## Y4Al3Ge5 (space group P-6m2)
ML-r²SCAN results
optical absorption per unit volume of a small spherical particle in water between 400 and 700 nm: 13 μm²/μm³